Machine-learning estimates for possibly hypothetical materials (not simulated directly):

crystal; space group; system; functional; remark; result
amorphous zirconium-hydrogen (63 at.% Zr and 37 at.% H, 1.854 g/cm3); -; -; ML-r²SCAN+rVV10; a learned potential made the glass; average bond length d_avg 2.587 Å
cubic Ge(110) with a monoclinic Ni3Sn4(001) overlayer; -; -; ML-r²SCAN+rVV10; -; interfacial dipole energy -0.37 eV
triclinic NaZn(OH)3·3H2O; P-1; -; ML-r²SCAN+rVV10 shifted to the HSE06 gap; -; α_direct at λ = 589 nm 0.0 per μm
W4CoRhGa2; P-4m2; -; ML-r²SCAN; -; electronic DOS g(E_F) 0.345 per eV per atom
LaTi4S8; C2/m; -; ML-r²SCAN; -; best-axis ρλ 21.5 ×10⁻¹⁶ Ω m²
monoclinic Ca2Sr(AlO3)2; C2/m; -; ML-r²SCAN and HSE06; -; wavenumber of the most intense infrared band 676 1/cm
orthorhombic Hf3FeCo7; Cmcm; -; ML-r²SCAN; -; unscreened free-carrier plasma energy ħω_p 2.69 eV
HfP4O12; C2/c; -; ML-r²SCAN+U shifted to the HSE06 gap; -; static index of refraction (electronic only) 1.62
amorphous germanium-arsenic-tellurium (30 at.% Ge, 5 at.% As and 65 at.% Te); -; -; ML-r²SCAN+rVV10; a learned potential made the glass; mean coordination number 2.7
orthorhombic C14H15BrO2; Aea2; -; ML-HSE06; -; estimated min. direct gap 4.33 eV
Ba2CaCuAl2F14; C2/c; -; ML-r²SCAN+U; -; frequency of the highest longitudinal optical (LO) mode at the Γ point 712 1/cm
orthorhombic Sr3CdP4; Pnma; -; ML-r²SCAN+rVV10 shifted to the HSE06 gap; -; static index of refraction (electronic only) 3.00
monoclinic FeCrV2O8; C2/m; -; ML-r²SCAN+U; -; elastic constant C66 52.3 GPa
tetragonal CaZn3Tl; P4/nmm; -; ML-r²SCAN; -; absorptive part of the interband relative permittivity at 0.75 eV 35.5
triclinic BiGa2O4; P-1; -; ML-HSE06; -; estimated min. direct gap 2.67 eV
orthorhombic BiGaSe; Pnma; at 300 K; ML-r²SCAN+rVV10; -; heat-capacity-weighted mean anharmonic linewidth relative to frequency (%) 0.89